ML-r2SCAN with HSE06's shift predicts that a-SiGeZrOx (Si:Ge:Zr = 74:20:6) (remark: a learned potential made the glass; this method failed a lab check) has an estimated optical band gap Eg from the Tauc plot of 6.18 eV.

ML-r2SCAN gives SrCeO3 in Imma an incompressibility of 125 GPa.

ML-r2SCAN gives Sb in Cu at 800 K a grain boundary segregation free energy of -0.71 eV.

ML-r2SCAN+D3 gives a-Te0.38Ge0.2S0.16Si0.14Se0.12 (remark: a learned potential made the glass) a ΔEf of -0.15 eV per atom.

ML-DD-r2SCANH predicts that monoclinic BaSrSb2Br2O4 in Pc, no. 7 has an estimated band-gap energy of 4.93 eV.

ML-r2SCAN+rVV10 predicts that a Sb(0001) coating on ZnF2(110) (remark: this method failed a lab check) has a reversible work per unit area to separate the interface into two free surfaces of 0.32 J m⁻².

an ML model of a learned potential predicts that a-Te0.72Ge0.14Si0.14 has a mass density of 4.89 g/cm3.

ML-r2SCAN+rVV10 predicts that rhombohedral CsTlCa2Br6 in R3, no. 146 has an effective mass of a hole (m*h) of 5.5 m₀.

ML-r2SCAN+rVV10 with HSE06 band edges gives the monoclinic Ga2Se3(010)/antiperovskite K3OI(100) heterointerface a VBM of Ga2Se3 relative to K3OI of -0.18 eV.

ML-r2SCAN gives triclinic Zn24FeNi7 in P1, no. 1 a shear modulus of 42.9 GPa.

ML-HSE06 predicts that Pr2Ga3B3O12 in P-1 has an E_f of -2.62 eV per atom.

ML-r2SCAN with HSE06's shift predicts that amorphous Si67Fe13Co11B9 oxynitride with 18% N (remark: a learned potential made the glass; this method failed a lab check) has an estimated optical band gap Eg from the Tauc plot of 4.43 eV.